ZnZrO3 (space group R-3), Al on Zn's site / ML-r2SCAN with HSE06 band edges (remark: further charges may be stable) / ε(0/+) − Ev: 4.83 eV
Ga(010) contact to monolayer ZrS₃ / ML-r2SCAN+rVV10 / rigid work of separation: 0.88 J/m^2